Calculated results with some random noise added

| compound | case | method | CBM-referenced depth of ε(+2/0) [eV] |
|---|---|---|---|
| low quartz (SiO2) | S_O-V_Si complex | approximate HSE06 | 3.58 |